Estimated by a model fitted to DFT

ML-r2SCAN+rVV10 run on Pm-3m Ti3AlC(111) on I4/mcm Nb5Ge3(101) finished: work of separation = 4.34 J/m²
ML-r2SCAN+rVV10 run on Pnnm NiSb2(110) on Pm-3m TbHg(110) finished: work of separation = 2.29 J/m²
ML-r2SCAN+rVV10 run on Pt3Ge (211) on a RbO (011) substrate (remark: this method failed a lab check: work of separation) finished: work of separation = 0.7 J/m²
ML-r2SCAN+rVV10 run on β-W (100) on a ZrSiSe (001) substrate finished: work of separation = 2.17 J/m²
ML-r2SCAN+rVV10 run on Pm-3m HoRh(100) on Pm-3n Mo3Ga(100) finished: work of separation = 4.9 J/m²
ML-r2SCAN+rVV10 run on fcc Co (110) on a PtCoO2 (0001) substrate finished: work of separation = 5.58 J/m²
ML-r2SCAN+rVV10 run on Bi2Te3 (0001) on a SrZn2As2 (0001) substrate finished: work of separation = 0.47 J/m²
ML-r2SCAN+rVV10 run on WSi2 (110) on an AgAuF4 (112) substrate (remark: this method failed a lab check: work of separation) finished: work of separation = 2.67 J/m²
ML-r2SCAN+rVV10 run on YbIn (111) on an Al (111) substrate finished: work of separation = 1.62 J/m²
ML-r2SCAN+rVV10 run on Fm-3m HfN(100) on Fm-3m Rh(110) finished: work of separation = 3.74 J/m²
ML-r2SCAN+rVV10 run on TiN(001) on KBr(001) (rock salt structure) (remark: this method failed a lab check: a work of adhesion's change between two substrates) finished: work of separation = 0.34 J/m²
ML-r2SCAN+rVV10 run on Pt (100) on an AlInN2 (010) [wurtzite (10-10)] substrate (remark: this method failed a lab check: work of separation) finished: work of separation = 3.18 J/m²
ML-r2SCAN+rVV10 run on NbAs (101) on a KErTe2 (11-20) substrate (remark: this method failed a lab check: work of separation) finished: work of separation = 1.25 J/m²
ML-r2SCAN+rVV10 run on Ir (110) on a cubic ZnS (111)A substrate (remark: this method failed a lab check: work of separation) finished: work of separation = 1.98 J/m²
ML-r2SCAN+rVV10 run on TaB (010) on a MgAu (111) substrate finished: work of separation = 3.32 J/m²
ML-r2SCAN+rVV10 run on C2/m BaBiO3(10-1) on Imma Zn2SnO4(010) [spinel (110)] finished: work of separation = 1.64 J/m²
ML-r2SCAN+rVV10 run on LaH2 (111) on a SrF2 (111) substrate (remark: this method failed a lab check: work of separation) finished: work of separation = 0.98 J/m²
ML-r2SCAN+rVV10 run on Hf3Ge (100) on a LuS (100) substrate finished: work of separation = 2.4 J/m²
ML-r2SCAN+rVV10 run on CoSn2 (101) on a MoP (0001) substrate finished: work of separation = 3.54 J/m²
ML-r2SCAN+rVV10 run on film of Pt (001) on X2 oxyorthosilicate-structured Y2SiO5 (−111) (remark: this method failed a lab check: a work of adhesion's change between two substrates) finished: work of separation = 1.56 J/m²
ML-r2SCAN+rVV10 run on I4/m Nb5Se4(100) on Pnma SrZrO3(001) (remark: this method failed a lab check: work of separation) finished: work of separation = 0.67 J/m²
ML-r2SCAN+rVV10 run on film of Ag (111) on CrB-structured YSi (010) (remark: this method has passed no lab check, and failed one on pairs that react) finished: work of separation = 1.82 J/m²
ML-r2SCAN+rVV10 run on film of Fe (110) on wurtzite-structured AlN (11−20) (remark: this method failed its lab check) finished: work of separation = 2.57 J/m²
ML-r2SCAN+rVV10 run on Hf5Ge3 (10-10) on a ScPtSb (110) substrate (remark: this method failed a lab check: work of separation) finished: work of separation = 3.07 J/m²